Estimates for ideal, clean interfaces

Task: estimate the surrogate r2SCAN+rVV10 result for Pm-3m Ni3Si(100) on Pna21 BeSiN2(010) (remark: this method failed a lab check: work of separation).
Answer: work of separation per unit area 2.9 J m⁻²

Task: estimate the surrogate r2SCAN+rVV10 result for NaI(100) with a HfH2(112) overlayer (remark: this method failed a lab check: work of separation).
Answer: work of separation per unit area 0.5 J m⁻²

Q: What does surrogate r2SCAN+rVV10 give for GaAs(111)B with a CdBr2(0001) overlayer?
A: The work of separation per unit area is 0.2 J m⁻².

Task: estimate the surrogate r2SCAN+rVV10 result for Zn(0001) with a CuSe2(001) overlayer.
Answer: work of separation per unit area 1 J m⁻²